These calculated values have been blurred a little, so none is exact.

In the case of cubic C(100) deposited on monoclinic HfZrO4(001) [ferroelectric hafnia (100)], the valence band discontinuity ΔEv (positive if higher in C) from approximate r2SCAN+rVV10 with HSE06 band edges is about 3.58 eV.
Here the valence band discontinuity ΔEv (positive if higher in Rb2S3) for Rb2S3(110) deposited on Si(111) is given by approximate r2SCAN+rVV10 with HSE06 band edges as about -1.21 eV.
The valence band discontinuity ΔEv (positive if higher in Al2O3) that approximate r2SCAN+rVV10 with HSE06 band edges assigns to monoclinic Al2O3(100) deposited on DyCl3(001) (remark: 4f levels left out) is about 0.03 eV.
The approximate r2SCAN+rVV10 with HSE06 band edges data give the valence band discontinuity ΔEv (positive if higher in CaSe) for Fm-3m CaSe(100) on I-42m Cu2ZnSiTe4(001) as about -0.66 eV.
If approximate r2SCAN+rVV10 with HSE06 band edges is used for P63/mmc MoTe2(0001) on Fd-3m CoCr2O4(111), the resulting valence band discontinuity ΔEv (positive if higher in MoTe2) is about 1.24 eV.
In the approximate r2SCAN+rVV10 with HSE06 band edges description of BeSiN2(010) deposited on Ge(111), the valence band discontinuity ΔEv (positive if higher in BeSiN2) is -2.88 eV.
With exchange and correlation described by approximate r2SCAN+rVV10 with HSE06 band edges, the valence band discontinuity ΔEv (positive if higher in MgPSe3) for MgPSe3(0001) deposited on rhombohedral MoS2(0001) is -0.50 eV.
Note on NiPS3(001) deposited on Ta2O5(100): valence band discontinuity ΔEv (positive if higher in NiPS3) with approximate r2SCAN+rVV10 with HSE06 band edges is about 2.3 eV.
For Pmc21 AlGaN2(010) [wurtzite (10-10)] on R-3m AgInO2(01-12), we find the approximate r2SCAN+rVV10 with HSE06 band edges valence band discontinuity ΔEv (positive if higher in AlGaN2) to be about -0.63 eV.
We consider orthorhombic BaTiO3(100) deposited on OsAl2(001), for which the approximate r2SCAN+rVV10 with HSE06 band edges valence band discontinuity ΔEv (positive if higher in BaTiO3) is -2.42 eV.
Density functional theory with approximate r2SCAN+rVV10 with HSE06 band edges puts the valence band discontinuity ΔEv (positive if higher in KDyS2) for KDyS2(0001) deposited on Ba3As14(010) (remark: 4f levels left out) at about 0.73 eV.
In the case of Fm-3m CdF2(110) on I-42d CuBSe2(101), the valence band discontinuity ΔEv (positive if higher in CdF2) from approximate r2SCAN+rVV10 with HSE06 band edges is about -4.34 eV.
Within approximate r2SCAN+rVV10 with HSE06 band edges, the valence band discontinuity ΔEv (positive if higher in Sb2Se3) for Sb2Se3(100) deposited on tetragonal PbTiO3(100) comes to 0.63 eV.
Going by approximate r2SCAN+rVV10 with HSE06 band edges, the valence band discontinuity ΔEv (positive if higher in Cu2CdSiS4) for Cu2CdSiS4(010) deposited on As2Te3(001) should be -1.1 eV.
In approximate r2SCAN+rVV10 with HSE06 band edges, the valence band discontinuity ΔEv (positive if higher in BN) associated with hexagonal BN(0001) deposited on LiC(101) is about -0.22 eV.
